Machine-learning estimates for possibly hypothetical materials (not first-principles results):

At the ML-r2SCAN+rVV10 level, orthorhombic potassium tribromide (KBr3) (Ama2) (300 K) shows an isotopically pure lattice thermal conductivity of 0.38 W/(m K).

At the ML-r2SCAN+U level, monoclinic copper tungsten oxide Cu3WO5 (C2/m) (300 K) shows an isotopically pure lattice thermal conductivity of 2.09 W/(m K).

According to ML-r2SCAN+rVV10, tetragonal magnesium zinc selenide Mg2Zn3Se5 (I-4m2) has a mean lattice thermal conductivity with one isotope of each element at 300 K by the Boltzmann equation in r2SCAN of 12.2 W/(m K).

At the ML-DFT (r2SCAN) level, monoclinic MgYO(BO3) (C2/c) (300 K) shows an isotopically pure lattice thermal conductivity of 4.9 W/(m K).

According to ML-DFT (r2SCAN), orthorhombic aluminum chromium fluoride AlCr2F9 (Pnma) (300 K) has an isotopically pure lattice thermal conductivity of 7.1 W/(m K).

At the ML-r2SCAN+U level, RbKMnF6 (F-43m) (at 300 K) shows an isotopically pure lattice thermal conductivity of 0.80 W/(m K).

According to ML-DFT (r2SCAN), tetragonal Nb3VSb4O16 (I-4m2) (temperature: 300) has a mean lattice thermal conductivity with one isotope of each element at 300 K by the Boltzmann equation in r2SCAN of 2.01 W/(m K).

According to ML-r2SCAN+rVV10, monoclinic Hg2CdZnSeS3 (P2_1) (temperature: 300) has a mean lattice thermal conductivity with one isotope of each element at 300 K by the Boltzmann equation in r2SCAN of 0.65 W/(m K).

According to ML-r2SCAN+rVV10, monoclinic CdInAlTeSe3 (C2) (300 K) has an isotopically pure lattice thermal conductivity of 3.5 W/(m K).

According to ML-DFT (r2SCAN), monoclinic nickel calcium oxide NiCa7O8 (P2_1/m) (300 K) has an isotopically pure lattice thermal conductivity of 8.1 W/(m K).

At the ML-r2SCAN+rVV10 level, monoclinic aluminum vanadium iron selenide AlV4FeSe8 (Cm) shows a mean lattice thermal conductivity with one isotope of each element at 300 K by the Boltzmann equation in r2SCAN of 4.8 W/(m K).

At the ML-r2SCAN+rVV10 level, monoclinic Hg2GaTe3Br (Cm) (temperature: 300) shows a mean lattice thermal conductivity with one isotope of each element at 300 K by the Boltzmann equation in r2SCAN of 0.58 W/(m K).

According to ML-DFT (r2SCAN), BaNiTaO6 (P-31c) (at 300 K) has an isotopically pure lattice thermal conductivity of 3.08 W/(m K).

According to ML-r2SCAN+rVV10, orthorhombic Zn5Te4S (Imm2) (300 K) has an isotopically pure lattice thermal conductivity of 9.7 W/(m K).

According to ML-DFT (r2SCAN), triclinic Zn5OS4 (P1) (300 K) has an isotopically pure lattice thermal conductivity of 13.3 W/(m K).

At the ML-DFT (r2SCAN) level, VAs2O6 (Cmmm) (temperature: 300) shows a mean lattice thermal conductivity with one isotope of each element at 300 K by the Boltzmann equation in r2SCAN of 17.5 W/(m K).